Neural-network predictions for materials that may not exist (not simulated directly)

According to ML-r²SCAN, hexagonal ZnTaYTbO$_{6}$ (P-6m2) has a resistivity times mean free path along worst axis of 387 ×10⁻¹⁶ Ω m².
At the ML-r2SCAN+rVV10 shifted to the HSE06 gap level, monoclinic ScGd$_{2}$Rb$_{3}$O$_{6}$ (C2/m) shows a birefringence at 589 nm of 0.081.
At the ML-r2SCAN+rVV10 and r2SCAN level, monoclinic Mg$_{5}$SrSb$_{4}$ (Pm) shows a highest polar longitudinal frequency of 280 cm-1.
At the ML-HSE level, orthorhombic Ga$_{9}$Cr$_{9}$Hf$_{3}$P$_{2}$Se$_{30}$ (Cmc2$_{1}$) shows a reflectance below the gap of 0.242.
At the ML-r²SCAN level, RbBiO2 (C2/c) (at 300 K) shows a frequency below which heat is carried (50%) of 34.9 cm-1.
According to ML-r2SCAN+rVV10 and r2SCAN, tetragonal AlGaCdTe$_{4}$ (I-4) has a hole polaron binding of 14.0 meV.
At the ML-r²SCAN level, BaSr2Y2Cu2GeO10 (Cm) shows a predicted gap slope with log volume of -0.14 eV.
According to ML-r2SCAN+SOC, monoclinic Cs$_{4}$H$_{2}$BrI (P2/m) has a valence spin splitting coefficient α of 0.0000 eV Å.
According to ML-r2SCAN with HSE06 band edges, $\mathrm{Rb_{i}}$ in orthorhombic ZrAg$_{2}$Rb$_{2}$S$_{4}$ (C222) (at the chemical potential limit most favorable to the defect) (remark: further charges may be stable) has a formation energy with Fermi level at valence band top (charge 0) of 2.96 eV.
According to ML-r²SCAN, orthorhombic Sc$_{2}$S$_{3}$ (scandium(III) sulfide) (Pnma) (absolute temperature 300 K) has a lattice thermal conductivity of 3.9 W/(m K).
At the ML-r2SCAN+rVV10 level, tetragonal ScAgSe$_{2}$ (I4$_{1}$/amd) shows a hole mass (along c) of 0.99 m_e.
At the ML-r²SCAN level, orthorhombic V$_{3}$Ti$_{5}$O$_{13}$ (C222) shows an elastic constant (C13) of 131 GPa.